AgCr2O6 (P-1) by ML-r2SCAN+U -> hole effective mass mp* 3 m_e